{"compound": "rhombohedral LiZn7Mg2", "space_group": "No. 148", "system": "(11-20) slab", "method": "ML-r2SCAN", "γ_surf [J/m²]": 0.83}
{"compound": "amorphous Si48Al37Zr15 oxynitride with 22% N", "method": "ML-r²SCAN+rVV10", "remark": "a learned potential made the glass", "ρ [g/cm³]": 3.24}